{"compound": "tetragonal Y2Au4AgGe3", "space_group": "P-4m2", "method": "ML-DFT-r2SCAN", "plasma frequency ωp [eV]": 4.44}
{"compound": "monoclinic AlCu3Hg2B2S8", "space_group": "P21/c", "system": "antisite Al on the Cu sublattice (Al(Cu))", "method": "ML-DFT-HSE06", "remark": "further charges may be stable", "(+1/0) thermodynamic transition level above the valence band edge [eV]": 1.46}
{"compound": "ZrNi2Ga/Si (100) Schottky contact, with Pt segregation", "method": "ML-r2SCAN with HSE06 band edges", "remark": "this method failed a lab check", "ΦBn [eV]": 0.45}
{"compound": "P-6m2 MoP(0001) on R-3m NiCN2(01-12)", "method": "ML-r2SCAN+rVV10 with HSE06 band edges", "remark": "this method failed a lab check", "ΦBn [eV]": 1.68}
{"compound": "YRu2Sn20", "space_group": "Fd-3m", "system": "(110) surface", "method": "ML-DFT-r2SCAN", "E_vac − EF [eV]": 4.26}
{"compound": "tetragonal ErAlGe", "space_group": "P4/mmm", "method": "ML-DFT-r2SCAN", "incompressibility [GPa]": 87}
{"compound": "film of SrMg2Sb2 (0001) (P-3m1) on In4Sn3O12 (001) (P-1)", "method": "ML-r2SCAN+rVV10 with HSE06 band edges", "VBM of SrMg2Sb2 relative to In4Sn3O12 [eV]": 3.18}
{"compound": "monoclinic U2V2O11", "space_group": "P21/c", "method": "ML-DFT-HSE06", "electronic contribution to the dielectric constant": 3.51}
{"compound": "trigonal Cs3Li3Ac2Ta4O16", "space_group": "P3", "system": "neutral Cs vacancy (V(Cs)), Cs-rich", "method": "ML-DFT-r2SCAN", "E_form [eV]": 4.23}
{"compound": "film of ZnSb2O6 (100) (P42/mnm) on BaB2O4 (11-20) (R3c)", "method": "ML-r2SCAN+rVV10 with HSE06 band edges", "VBM of ZnSb2O6 relative to BaB2O4 [eV]": -0.47}
{"compound": "a-Ga0.92Sc0.08O1.5", "method": "an ML model of a learned potential", "density ρ [g/cm³]": 4.25}
{"compound": "Ti3TaNi12", "space_group": "P4/mmm", "method": "ML-DFT-r2SCAN", "estimated bandgap [eV]": 0.00}
{"compound": "Hf2Ti2PoOsS6O6", "space_group": "I-4", "method": "ML-DFT-r2SCAN", "shear modulus [GPa]": 50}
{"compound": "As2Te3 (001) (C2/m) with a NiTe2 (0001) (P-3m1) overlayer", "method": "ML-r2SCAN+rVV10 with HSE06 band edges", "remark": "this method failed a lab check", "ΦBn [eV]": 0.34}
{"compound": "rhombohedral Cs2Sr(SO4)2", "space_group": "R-3m", "method": "ML-DFT-r2SCAN", "hole effective mass [m0]": 8.6}
{"compound": "orthorhombic SnTe", "space_group": "Pnma", "system": "F on the Te site (F(Te))", "method": "ML-r2SCAN+rVV10 with HSE06 band edges", "remark": "further charges may be stable", "(+1/0) thermodynamic transition level above the valence band edge [eV]": 0.45}